Estimated by a model fitted to DFT

ML-HSE06 predicts that strontium substituting for indium beside a Mo_In substitution in c-In2O3 (remark: shallow levels aren't counted) has a ε(+2/+1) − E_V of 2.01 eV.
ML-estimated HSE06 predicts that an interstitial Fe atom and a single Zn atom replacing Si on neighbouring sites in diamond cubic Si (remark: shallow levels aren't counted) has a position of the +1/0 level above the VBM of 0.15 eV.